Values estimated by a neural network for possibly hypothetical materials (not first-principles results):

[ML-r2SCAN meta-GGA] Cu2Ag3Hg2OF15 (P1, #1) (remark: without LO-TO splitting): highest zone-center phonon = 705 cm-1
[ML-r2SCAN meta-GGA] BaNiGe2 (Cmcm): plasma frequency = 3.85 eV
[ML-HSE06 + SOC] InGaAs (In fraction 0.125)/In0.375Al0.625As0.9375Sb0.0625 heterojunction (substrate: Al0.375Ga0.625P(001)) (remark: this method failed a lab check): electron barrier from the first layer into the second = -0.18 eV
[ML-DFT-LDA] Sc12GaMo2P16N (Pnnm, #58): bulk modulus = 120 GPa
[ML-RPBE] Chevrel LiMo6S8 (11-20) surface: adsorption energy of CO by RPBE = -1.00 eV
[ML-r²SCAN with HSE06 band edges] AtBi3O2(PO4)2 (P1, #1), interstitial At (At(i)) (remark: further charges may be stable): transition level above valence band (+1/0) = 1.76 eV
[ML-r2SCAN meta-GGA] Mg3(SO4)2(SeO4) (Pnma), (130) surface: ionization potential = 7.77 eV
[ML-r2SCAN meta-GGA] Mg2Ti2N (P-3m1, #164): predicted band gap = 0.00 eV
[ML-r2SCAN meta-GGA] Mn14CuTe (Amm2, #38): plasma frequency = 2.31 eV
[ML-r²SCAN+rVV10] Ag3NbSe2S2 (Cmm2, #35): electron effective mass = 1.41 m_e
[ML-r²SCAN+rVV10 with HSE06 band edges] TiW(110) [bcc (110)] contact on lanthanum oxysulfide (0001) (remark: this method failed a lab check): electron barrier = 0.68 eV
[ML-r²SCAN with HSE06's shift] amorphous B63W22Hf15 oxide (remark: a learned potential made the glass; this method failed a lab check): predicted Tauc gap = 4.50 eV
[ML-r2SCAN meta-GGA] gadolinium pyrosilicate (1 0 2) surface (P4_12_12, #92): surface energy = 1.26 J/m2
[ML-DFT (PBEsol)] Y4NiAu4S6 (I4mm): bulk modulus = 84 GPa
[ML-r²SCAN and r²SCAN+rVV10] zinc diarsenide (I4_122, #98): electronic permittivity = 14.0
[ML-r²SCAN+rVV10 with HSE06 band edges] monoclinic bismuth vanadate (110) covered by hexagonal silicon nitride (10-10): valence offset (film less substrate) = 0.83 eV
[ML-r2SCAN meta-GGA] LaYAs2 (R-3m), (10-14) surface: work function = 3.85 eV
[ML-r²SCAN+rVV10] ordered GaSb0.75As0.25 (1 0 1) surface (I-42m, #121): surface energy = 0.85 J/m2
[ML-r²SCAN+D3] non-crystalline Ge–Si–Te (32 at.% Ge, 4 at.% Si and 64 at.% Te) (remark: a learned potential made the glass): predicted gap without tail states = 0.93 eV
[ML-r²SCAN+rVV10 with HSE06 band edges] CuAu(101)–corundum-type alumina(01−12) interface: electron barrier = 4.38 eV
[ML-r²SCAN+rVV10] BaLu2Hf4S12 (C2/c, #15), neutral vacancy on the Lu sublattice (V(Lu)), Lu-rich conditions: formation energy = 8.84 eV
[ML-r²SCAN with HSE06's shift] non-crystalline Si–Sb–Te–S (7 at.% Si, 20 at.% Sb, 22 at.% Te and 51 at.% S) (remark: a learned potential made the glass; this method failed a lab check): predicted Tauc gap = 1.11 eV
[ML-r²SCAN with HSE06's shift] non-crystalline Ga–Te–S (17 at.% Ga, 69 at.% Te and 14 at.% S) (remark: a learned potential made the glass; this method failed a lab check): predicted Tauc gap = 0.63 eV
[ML-r2SCAN meta-GGA] Li4TeO5 (Fdd2, #43): electron effective mass = 0.66 m_e
[ML-r²SCAN+rVV10 with HSE06 band edges] gallium(II) sulfide (0001) covered by zinc telluride (110): valence offset (film less substrate) = 0.72 eV
[ML-r2SCAN meta-GGA] film of crystalline HfWC2 on amorphous alumina (remark: a learned potential made the glass; this method failed a lab check): effective work function = 3.82 eV
[ML-r2SCAN meta-GGA] a-SiO2/a-HfO2 (oxide layer: 50% Lu + 50% Sn) (remark: a learned potential made the glass; this method failed a lab check; the HfO2 is largely crystalline): threshold shift = -0.131 V
[ML-r²SCAN+rVV10 with HSE06 band edges] CaCdZn2Se4 (I-42m, #121), interstitial H atom (H(i)), optimal growth conditions for forming the defect (remark: further charges may be stable): formation energy with Fermi level in mid gap = 1.46 eV
[ML-r2SCAN meta-GGA] TiRuPt2 (1 0 0) surface (Cmcm, #63): work function = 4.85 eV
[ML-r2SCAN meta-GGA] film of crystalline AlMo on amorphous hafnium oxide, with 4.5 O/nm² at the interface (remark: a learned potential made the glass): unrelaxed work of separation = 2.93 J/m²
[ML-r²SCAN with HSE06's shift] non-crystalline Zr0.46Ta0.38Ti0.16Ox (remark: a learned potential made the glass; this method failed a lab check): predicted Tauc gap = 4.48 eV
[ML-HSE06 hybrid DFT] Gd10H20MnO12 (P-1, #2): predicted band gap = 3.70 eV